Estimates for ideal, clean interfaces

Within ML-predicted r²SCAN+rVV10, Cu(001) on Co2Si-structured Ni₂Si(101) (remark: this method has passed no lab check, and failed one on pairs that react) is found to have a work of separation (WoS) of 3.4 J/m2. Within ML-predicted r²SCAN+rVV10, Cr₃C₂(001) (Pnma) grown on SiS₂(010) (Ibam) (remark: this method failed a lab check: work of separation) is found to have a work of interfacial separation of 1.7 J/m2. P₂O₅(100) (Pnma) grown on KI(100) (Fm3̄m) was studied in ML-predicted r²SCAN+rVV10, where its work of interfacial separation equals 0.2 J/m2. Within ML-predicted r²SCAN+rVV10, FeRh(100) (Pm3̄m) grown on AgGaS₂(101) (I4̄2d) (remark: this method failed a lab check: work of separation) is found to have a work of interfacial separation of 2.6 J/m2. VP(101̄0) (P6₃/mmc) grown on Lu₂Si₂O₇(110) (C2/m) was studied in ML-predicted r²SCAN+rVV10 (remark: this method failed a lab check: work of separation), where its work of interfacial separation equals 0.6 J/m2. Within ML-predicted r²SCAN+rVV10, P63/mmc Mo2GaC(0001) on F-43m InSb(111)A (remark: this method failed a lab check: work of separation) is found to have a work of interfacial separation of 3.1 J/m2. Within ML-predicted r²SCAN+rVV10, PaN(111) (Fm3̄m) grown on CoPt(001) (P4/mmm) is found to have a work of interfacial separation of 6.1 J/m2. Within ML-predicted r²SCAN+rVV10, Ni₃N(112̄1) (P6₃22) grown on NbSi₂(0001) (P6₂22) is found to have a work of interfacial separation of 4.2 J/m2.